Please note that all values here are machine-learned estimates of the indicated method's results, not actual calculations or measurements. Some random noise has been added.

We report the estimated DFT-r2SCAN segregation energy (best interface site versus semiconductor bulk, negative values favour pile-up) for an interstitial Li atom in the interfacial region of V3Ge/Si(110) (remark: an idealized interface) as -0.80 eV.
Result for the NiAl(110)-on-Sc-ended ScB2(11-21) interface carrying 0.14 ML of C (remark: not checked against measurements), estimated DFT-r2SCAN level, relaxed work of adhesion: 1.8 J/m2.
At the estimated DFT-HSE06 level, the binding energy (positive if they attract) (between neutral defects) for the Mg_Si–Li_i center in quartz (silica) (#154) is about 6.8 eV.
The estimated DFT-r2SCAN result for the relaxed separation work (lower of the values for leaving the impurity on the film or on the substrate) of a film of Ir(111) on Ti-ended Ti2AlN(0001) with 9.3 atoms of N per square nanometre at the interface (remark: not checked against measurements) is 1.5 J/m2.
With exchange and correlation described by estimated DFT-HSE06, the interstitial-to-cluster binding energy for the complex formed when a single Cl interstitial joins a complex of one vacancy and two Sn on adjoining lattice sites in diamond cubic silicon (remark: all defects neutral) is 2.92 eV.
Property: segregation energy (negative when the best interface site is more stable than a site inside the semiconductor); system: an extra Pd atom between lattice sites at the interface that Si(111) forms with Y3Ge5 (remark: an idealized interface); estimated DFT-r2SCAN value: -1.0 eV.
System: an interstitial H atom at the junction of Ti3Rh5 and Si(111) (remark: an idealized interface); functional: estimated DFT-r2SCAN; segregation energy per atom (most stable interface position minus a position inside the semiconductor): about -1.0 eV.
For the pairing energy (neutral pair from neutral constituents, > 0 is attractive) of interstitial Ni next to interstitial Ru in zinc-blende SiGe (F-43m, an ordered alloy), estimated DFT-HSE06 yields about 0.7 eV.
Note that the estimated DFT-HSE06 full dissociation energy (cost of separating the cluster into a vacancy and individual dopants, all neutral) for a complex of one vacancy and two Mg and two Ga on adjoining lattice sites in diamond-cubic germanium (Fd-3m) is 3.9 eV.
The entry for the (Ca_Si + Pd_Si) complex in alpha-quartz SiO2 (P3221) records the estimated DFT-HSE06 E_bind (neutral pair from neutral constituents, isolated defects minus complex) as 1.63 eV.
For the Pt(111)/Al2SiO5(101) boundary decorated with 13.3 atoms of S per square nanometre (remark: not checked against measurements), the relaxed work of adhesion expected from estimated DFT-r2SCAN is 0.1 J/m2.
Here the work of separation for Tl(0001) in contact with polar orthorhombic hafnia-type HfO2(210) across an interface containing F at a dose of 9.6e14 cm^-2 (remark: this method failed a lab check: a work of adhesion's change between two substrates) is given by estimated r2SCAN+rVV10 as about 1.6 J/m2.
For reference, the estimated r2SCAN+rVV10 work of adhesion (energy per area to part the interface into relaxed surfaces, leaving the impurity where the energy is lower) for a layer of Na(110) on a substrate of TiO2-ended SrTiO3(001) with 4.1 atoms of H per square nanometre sandwiched between them (remark: this method failed a lab check: a work of adhesion's change between two substrates) is 1.62 J/m2.
The entry for a Zn vacancy complexed with W at the Zn position (V_{Zn}–W_{Zn}) in cubic ZnS records the estimated DFT-HSE06 binding energy (positive if they attract) (between neutral defects) as about 4.08 eV.
Our estimated DFT-r2SCAN estimate of the relaxed work of separation (cost per unit area of detaching the film, with the impurity on the more favourable face) for the In(101)-on-MgF2(110) interface carrying an amount of Cl equivalent to 0.18 ML (remark: not checked against measurements) is 0.3 J/m2.
Note that the estimated DFT-HSE06 trapping energy (energy released when the neutral cluster binds one more neutral interstitial) for the defect in diamond cubic Si (Fd3̄m, #227) made by adding a single Pt interstitial to the B3V cluster is about 4.3 eV.
For TaSi2(10-11) coated with Tl(0001), with Zr at an areal density of 4.1 nm^-2 at the boundary (remark: this method has passed no lab check, and failed one on pairs that react), the estimated r2SCAN+rVV10 interfacial work of separation (both surfaces relaxed, impurity retained by the one that binds it more strongly) is about 1.25 J/m2.
The estimated DFT-HSE06 value of the binding energy (positive if they attract) (between neutral defects) for the Nb–Al complex (Nbᵢ–Alᵢ) in CuAu-I ordered In₀.₅Ga₀.₅As (alloy with ordered site occupancy) is 0.8 eV.
